Q: What does ML-r2SCAN+rVV10 give for Na2ZrSn3Se6 (No. 12)?
A: The modulus of rigidity is 25.9 GPa.

Task: estimate the ML-r2SCAN meta-GGA result for Nb2Mn2RhIrAl2 (No. 115).
Answer: modulus of rigidity 125 GPa

Task: estimate the ML-r2SCAN meta-GGA result for ordered PdIn0.25Al0.75 (No. 146).
Answer: modulus of rigidity 61 GPa

Task: estimate the ML-r2SCAN meta-GGA result for Hf4NbSn3 (No. 140).
Answer: modulus of rigidity 55 GPa